Predictions of a model fitted to DFT for real and hypothetical materials (not first-principles results):

Calculations on BaCa4O5 (R32) with ML-GW (G0W0@r²SCAN) yield a predicted electronic band gap of 5.14 eV. With ML-HSE06, we obtain for La4Sc9Ga3Te24 (P31c) a predicted electronic band gap of 0.82 eV. With ML-HSE06, we obtain for Sr3Na2F8 (C2/m) a predicted electronic band gap of 8.22 eV. Calculations on Ca2SeI2 (R-3m) with ML-DD-RSH-CAM with spin-orbit coupling yield a predicted electronic band gap of 4.46 eV. Calculations on La2MgTe4 (I-42d) with ML-HSEsol yield a predicted electronic band gap of 1.62 eV. Calculations on CsRbPdS2 (Imm2) with ML-HSE06 yield a predicted electronic band gap of 2.20 eV. Calculations on FrS4 (C2) with ML-HSE06 yield a predicted electronic band gap of 2.43 eV. Calculations on Al2Cu11Sn3Bi3S16 (Cm) with ML-HSE06 yield a predicted electronic band gap of 1.08 eV. With ML-HSE06, we obtain for RbGeH2 (C2) a predicted electronic band gap of 2.66 eV. With ML-HSE06, we obtain for Sr4Pb4BiIn3V4O24 (P-43m) a predicted electronic band gap of 3.52 eV. Calculations on CeRuH6 (R-3m) with ML-HSE06 yield a predicted electronic band gap of 1.88 eV. With ML-HSE06, we obtain for Ba3Mg2Ga6Mo2C3N16 (P3m1) a predicted electronic band gap of 1.22 eV. With ML-HSE06, we obtain for CH4IrCl3 (P-4m2) a predicted electronic band gap of 2.90 eV. With ML-HSE06, we obtain for Sn2TeS3 (R-3m) a predicted electronic band gap of 0.80 eV. Calculations on CaZnO2 (Cmcm) with ML-HSE06 yield a predicted electronic band gap of 3.72 eV. With ML-HSE06, we obtain for AlGa12C6N10 (Amm2) a predicted electronic band gap of 0.32 eV.